Estimates, from a fitted model

ML-estimated lattice part of the thermal conductivity [W/(m K)]:
Ba3 Ga1 Sb3 | 0.81
As2 Cu1 | 2.28
Mn2O | 11.5
RuGe0.03Sb2Te0.97 | 1.67
O11 P6 Sr2 | 2.38
Fe0.8Rh0.2As2 | 11.6
C2 O8 Sm3 Tl3 | 1.82
In4 O3 | 3.27
LaCu1.11P0.15As1.85 | 2.74
As1 Sb1 Te3 | 0.69
Ti0.15Nb0.85As | 16.5
Nd0.85TaV3P12 | 6.5
Ba1 Eu1 Ge2 Zn2 (P-3m1, #164) | 2.27
Al1 Ba9 Ga2 Sb9 | 0.77
Eu0.96Fe3.96Ru0.04Sb11.94 | 1.63
Ca3 Ga1 Sb3 | 1.29
Eu1 Ni2 Sb2 | 2.73
Hf1 P1 Se1 | 7.6
MgSnSb2 | 4.89
Yb0.94Fe3.3Mo0.7Sb12.07 | 1.25
ZrCo0.85Pt0.15Sb | 8.5
Sb1 Sc1 Y1 | 5.8
KGa3.6In5.4Ni2 | 1.99
Au1 Mg1 Sc1 (F-43m, #216) | 4.57